# Machine-learning estimates for real and hypothetical materials (not simulated directly)

formula & symmetry & functional & mean phonon frequency [cm-1] \\
\hline
Ba₂RhO₃Cl & #129 & ML-DFT-r2SCAN & 232 \\
CuAuGa2Te4 & I-42m & ML-r²SCAN+rVV10 & 123 \\
Lu₂Si₂O₇ & #227 & ML-DFT-r2SCAN & 449 \\
TmZrP4H4C2O12 & C2/m & ML-DFT-r2SCAN & 695 \\
NdZr2F11 & P3m1 & ML-DFT-r2SCAN & 269 \\
TiPd4Pt5 & P4/mmm & ML-DFT-r2SCAN & 137 \\
CaGa₃H₇ & #167 & ML-DFT-r2SCAN & 735 \\
Rb₃V₂Cl₉ & #194 & ML-r²SCAN+U+rVV10 & 152 \\